# A fitted model's guesses for real and hypothetical materials (not first-principles results)

* P6/mmm TaB2(10-12) on R-3c LaAlO3(11-20): ML-r2SCAN+rVV10 with HSE06 band edges (remark: this method failed a lab check) electron barrier 1.3 eV
* trigonal platinum diselenide (0001) deposited on rhombohedral KNdTe2(10-14), coincidence cell 2: ML-r2SCAN+rVV10 with HSE06 band edges (remark: this method failed a lab check; 4f levels left out) electron barrier 1.3 eV
* hexagonal ruthenium(0001) deposited on tetragonal InGaP2(100) [zincblende (110)]: ML-r2SCAN+rVV10 with HSE06 band edges (remark: this method failed a lab check) electron barrier 0.5 eV
* hexagonal zinc(0001) deposited on tetragonal barium triselenide (100): ML-r2SCAN+rVV10 with HSE06 band edges (remark: this method failed a lab check) electron barrier 0.5 eV
* cubic TiIr3(100) deposited on cubic beryllium selenide (111)A, coincidence cell 3: ML-r2SCAN+rVV10 with HSE06 band edges (remark: this method failed a lab check) electron barrier 1.7 eV
* Pm-3m ScRh3(100) on R-3m B6P(0001): ML-r2SCAN+rVV10 with HSE06 band edges (remark: this method failed a lab check) electron barrier 1.4 eV
* C2/m Pt3Si(10-1) on Pnma BeAl2O4(010): ML-r2SCAN+rVV10 with HSE06 band edges (remark: this method failed a lab check) electron barrier 4.3 eV
* Imm2 Cu2SnTe3(010) on P4/nmm WO3(001): ML-r2SCAN+rVV10 with HSE06 band edges (remark: this method failed a lab check) electron barrier -0.5 eV
* orthorhombic scandium monosilicide (111) deposited on tetragonal copper gallium telluride (110): ML-r2SCAN+rVV10 with HSE06 band edges (remark: this method failed a lab check) electron barrier 0.6 eV
* hexagonal magnesium(0001) deposited on cubic magnesium germanide (111): ML-r2SCAN+rVV10 with HSE06 band edges (remark: this method failed a lab check) electron barrier 0.1 eV
* cubic nickel monoaluminide (110) deposited on orthorhombic silicon diselenide (010): ML-r2SCAN+rVV10 with HSE06 band edges (remark: this method failed a lab check) electron barrier 0.7 eV
* P-3m1 ZrTe2(0001) on P63/mmc Al5C3N(0001): ML-r2SCAN+rVV10 with HSE06 band edges (remark: this method failed a lab check) electron barrier 1.8 eV
* rhombohedral bismuth(0001) deposited on polar orthorhombic zirconia(100): ML-r2SCAN+rVV10 with HSE06 band edges (remark: this method failed a lab check) electron barrier 1.5 eV
* hexagonal niobium gallium carbide (0001) deposited on orthorhombic thallium fluoride (100): ML-r2SCAN+rVV10 with HSE06 band edges (remark: this method failed a lab check) electron barrier 0.8 eV
* cubic ZrIr3(100) deposited on triclinic In4Sn3O12(01-1): ML-r2SCAN+rVV10 with HSE06 band edges (remark: this method failed a lab check) electron barrier -0.5 eV
* monoclinic Ni3Sn4(001) deposited on α-BaCu2Se2(100): ML-r2SCAN+rVV10 with HSE06 band edges (remark: this method failed a lab check) electron barrier 1.0 eV
* cubic tantalum carbide (100) deposited on triclinic HZO(110) [baddeleyite (110)]: ML-r2SCAN+rVV10 with HSE06 band edges (remark: this method failed a lab check) electron barrier 1.4 eV
* monoclinic Pd5B2(100) deposited on tetragonal Zr3GeO8(101): ML-r2SCAN+rVV10 with HSE06 band edges (remark: this method failed a lab check) electron barrier 2.2 eV
* AlB2-type ThNi2(0001) deposited on monoclinic alumina(100): ML-r2SCAN+rVV10 with HSE06 band edges (remark: this method failed a lab check) electron barrier 2.4 eV
* cubic nickel monoaluminide (111) deposited on cubic gallium phosphide (111)B: ML-r2SCAN+rVV10 with HSE06 band edges (remark: this method failed a lab check) electron barrier 1.3 eV
* P42/mnm CoGa3(001) on F-43m ZnTe(100), fit 2: ML-r2SCAN+rVV10 with HSE06 band edges (remark: this method failed a lab check) electron barrier 1.5 eV
* face-centered cubic platinum(100) deposited on chalcopyrite copper aluminum ditelluride (110), coincidence cell 2: ML-r2SCAN+rVV10 with HSE06 band edges (remark: this method failed a lab check) electron barrier 1.3 eV
* cubic SrTl(111) deposited on monoclinic lanthanum tantalate (100): ML-r2SCAN+rVV10 with HSE06 band edges (remark: this method failed a lab check) electron barrier 0.4 eV
* rhombohedral Ti5Al2C3(0001) deposited on chalcopyrite-type zinc tin antimonide (101): ML-r2SCAN+rVV10 with HSE06 band edges (remark: this method failed a lab check) electron barrier 0.4 eV